Estimates, from a fitted model

Columns: ML-estimated volume per atom V₀ [Å³]; ML-estimated Debye temperature Θ_D [kelvin]; ML-estimated melting point [K]; ML-estimated formation enthalpy [eV per atom]
Cu₃V₂Pb₃WO₁₄: 13.80, 280, 1254, -1.7
Fd-3m Mg₀.₁Cu₀.₄Zn₀.₅Al₁.₆In₀.₄O₄: 9.94, 618, 1933, -2.7
P312 InBiTeO6: 13.70, 363, 1506, -1.4
Ca₀.₆Sr₀.₄Ti₀.₆Zr₀.₄O₃: 12.25, 568, 2248, -3.5
P6/mmm CeCuGa: 20.5, 243, 1194, -0.48
Er₆HgTe₂: 27.3, 192, 1834, -0.8
CrPb₀.₈₅Eu₀.₁₅O₄: 14.83, 256, 1078, -1.7
Rb₂CuGe: 35.8, 130, 727, -0.15
CuBiMo₂O₈: 13.06, 333, 1142, -1.7
P2₁/c DyCl₃O₉: 14.72, 262, 553, -0.72
Ca₃Ga₂N₄: 13.91, 519, 1732, -0.9
Eu₂ScAl₃: 24.9, 285, 1328, -0.44
ZrSe₄Ag₂Pb: 24.4, 166, 1191, -0.72
P2₁/c Li₂TeSO₆: 12.39, 350, 859, -1.8
Lu₂H₆C₅O₁₁: 10.25, 334, 748, -1.6
Lu₂ZnAu₄O₁₀: 12.70, 298, 1492, -1.5
Pbam Sm₄W₄O₁₁: 12.87, 404, 2150, -2.8
KYTl₉Bi₃S₁₁: 27.3, 147, 890, -0.61
Sr₅Y₂Hf₂ZnO₁₃: 14.50, 427, 2305, -3.4
Ba3LiOsO6: 15.45, 308, 1736, -2.5
AgCl₅Tm₂: 25.5, 180, 938, -2.0
Ti4AsRu5: 14.24, 452, 2145, -0.76
SrPt₂Sb₂: 22.8, 171, 1497, -0.8
KBaBe₂Rh₂O₆F: 13.11, 374, 1590, -2.2
Cu₄InY₀.₉₈Pr₀.₀₂: 15.52, 321, 1248, -0.30
ScH4N2: 9.40, 475, 724, -0.67
NaYb₀.₉₅Co₀.₀₅Se₂: 24.6, 215, 1476, -1.7
Pr₃GaB: 25.9, 214, 1199, -0.40
C₃H₄O₃.₂Se₀.₈N₄: 10.58, 291, 421, -0.26
Cu2H4C5SeBrN: 13.48, 225, 654, 0.00
Fe₂SiO₅: 10.78, 602, 1657, -2.2
V₀.₀₃W₀.₉₇: 15.70, 384, 3444, -0.01